Estimates from a network trained on simulations for materials that may not exist (not calculations):

At the ML-r2SCAN level, Ba12MgNi6 in Im-3 shows an absolute spin polarisation at the Fermi level of 6.9 %.
At the ML-r2SCAN level, monoclinic PaNiMg4 in P2/m shows an absolute spin polarisation at the Fermi level of 0.9 %.
According to ML-r²SCAN+rVV10, hexagonal FeSc2TaS6 in P6_3/mcm has an absolute spin polarisation at the Fermi level of 0.0 %.
At the ML-r2SCAN level, tetragonal Ca3Si2Cu5O10 in P4/mmm shows an absolute spin polarisation at the Fermi level of 28.7 %.